# Estimates from a network trained on simulations

ML-r2SCAN+rVV10 run on CsAgTe(1 1 0) slab (I4/mmm), from the bulk band edges finished: ionization energy = 3.99 eV
an ML model of a learned potential run on La0.63Si0.37O1.1N0.39 glass finished: density ρ = 5.27 g/cm3
ML-DFT (r2SCAN) run on Pd2CuZn3 (P-3m1) finished: estimated band gap E_g = 0.00 eV
ML-DFT (r2SCAN) run on Ni4AlGe3(21-31) slab (R3) finished: surface energy = 1.18 J/m²
ML-r2SCAN+rVV10 with HSE06 band edges run on cadmium(0001)/sodium fluoride (001) interface finished: n-type barrier height = 3.68 eV
ML-DFT (r2SCAN) run on Na2Mn2SiF10(3 3 1) slab (Fm-3m), from the bulk band edges finished: ionization energy = 6.20 eV
ML-r2SCAN+rVV10 run on As2S3 (2L) (remark: this method failed a lab check) finished: interfacial work of separation = 0.261 J/m²
ML-r2SCAN+rVV10 run on Tl2GeBr2Cl2 (I4/mmm) finished: CBM effective mass = 0.28 m_e